Estimates, from a fitted model

H₄TiN₂O (P-42₁m) / ML-estimated elastic constant C11 / 54 GPa
S0.08O0.92? ML-estimated C11 is 14.7 gigapascals.